C8H5Cl2NO (P21/c), (011) surface, from the bulk band edges
functional: ML-HSE06
ionization potential (IP): 6.3 eV

ordered Ba0.6Ca0.4O(110) surface (P4, no. 75), from the bulk band edges
functional: ML-HSE06
ionization potential (IP): 4.0 eV